Estimates for ideal, clean interfaces

| Crystal | Method | Remark | Work of separation [J/m²] |
|---|---|---|---|
| ScPt(111) covered by YSe(100) | estimated r2SCAN+rVV10 | - | 1.9 |
| Y$_{3}$Al$_{5}$O$_{12}$(100) covered by LaCuO$_{3}$(01$\bar{1}$2) | estimated r2SCAN+rVV10 | this method failed a lab check: work of separation | 1.52 |
| P21/m Ir4Si5(001) on C2/c Ba2ZnO3(001) | estimated r2SCAN+rVV10 | this method failed a lab check: work of separation | 1.92 |
| Pd(001)/wolframite-type ZnWO$_{4}$(010) interface | estimated r2SCAN+rVV10 | this method failed a lab check: a work of adhesion's change between two substrates | 0.96 |
| Pnma CaTiO3(001) on I222 Ag2BaSnSe4(001) | estimated r2SCAN+rVV10 | - | 0.41 |
| BeS(110) covered by CuBS$_{2}$(103) | estimated r2SCAN+rVV10 | - | 0.52 |
| C2/m TaTe2(20-1) on Cmcm Al2TiO5(010) | estimated r2SCAN+rVV10 | this method failed a lab check: work of separation | 0.36 |
| F-43m NiMnSb(100) on P63/mmc Sm(0001) | estimated r2SCAN+rVV10 | - | 2.83 |
| Cmcm Y3Ge4(001) on Pnma CsPbBr3(010) | estimated r2SCAN+rVV10 | this method failed a lab check: work of separation | 1.11 |
| NdZn(100) covered by Ti$_{3}$AlC(100) | estimated r2SCAN+rVV10 | - | 2.82 |
| MgSiAs$_{2}$(100) covered by CoB(001) | estimated r2SCAN+rVV10 | this method failed a lab check: work of separation | 2.51 |
| BaF$_{2}$(111) covered by ZnGeO$_{3}$(0001) | estimated r2SCAN+rVV10 | - | 0.64 |
| CaCrO$_{4}$(101) covered by Ta$_{2}$N(11$\bar{2}$$\bar{1}$) | estimated r2SCAN+rVV10 | this method failed a lab check: work of separation | 2.57 |
| LaRh(010) covered by ScSb(100) | estimated r2SCAN+rVV10 | - | 1.2 |
| ThO$_{2}$(111) covered by Cu$_{3}$Sn(100) | estimated r2SCAN+rVV10 | this method failed a lab check: work of separation | 0.65 |
| P6/mmm YCo5(11-21) on Fm-3m Ir(111) | estimated r2SCAN+rVV10 | - | 4.71 |